Estimated by a model fitted to DFT

trigonal ZrTe$_{2}$(0001)/W(111) (Im-3m) stack | ML-predicted r2SCAN+rVV10 | work of separation 1.79 J/m^2
rhombohedral InBO$_{3}$(10-14)/tetragonal PtS(112) stack | ML-predicted r2SCAN+rVV10 | work of separation 1.63 J/m^2
Pnma CoB(110) on P-3m1 Er2O2Se(01-11) | ML-predicted r2SCAN+rVV10 (remark: this method failed a lab check: work of separation) | work of separation 1.66 J/m^2
Pm-3m Cu3Au(111) on P212121 ZnO2H2(001) | ML-predicted r2SCAN+rVV10 (remark: this method failed a lab check: work of separation) | work of separation 1.19 J/m^2
Ta$_{3}$N$_{5}$(011) (pseudobrookite structure)/Zn(0001) interface | ML-predicted r2SCAN+rVV10 (remark: this method failed its lab check) | work of separation 0.96 J/m^2
Pm-3m TbMg(100) on Fd-3m LuRh2(100) | ML-predicted r2SCAN+rVV10 | work of separation 3.76 J/m^2
cubic NdMg$_{2}$(110)/cubic Co$_{2}$MnSn(100) stack | ML-predicted r2SCAN+rVV10 | work of separation 3.12 J/m^2
cubic Ta(100)/trigonal Ti$_{2}$O(01-11) stack | ML-predicted r2SCAN+rVV10 | work of separation 3.35 J/m^2
R32 Ni3S2(10-11) on Pm-3m TaIr3(111) | ML-predicted r2SCAN+rVV10 | work of separation 2.68 J/m^2
monoclinic TaTe$_{2}$(20-1)/tetragonal NbGa$_{3}$(001) stack | ML-predicted r2SCAN+rVV10 | work of separation 0.99 J/m^2
MgWO$_{4}$(−111) (wolframite structure)/Ir(001) interface | ML-predicted r2SCAN+rVV10 (remark: this method failed a lab check: a work of adhesion's change between two substrates) | work of separation 1.28 J/m^2
NbC(001) (rock salt structure)/Be(0001) interface | ML-predicted r2SCAN+rVV10 (remark: this method has passed no lab check, and failed one on pairs that react) | work of separation 2.14 J/m^2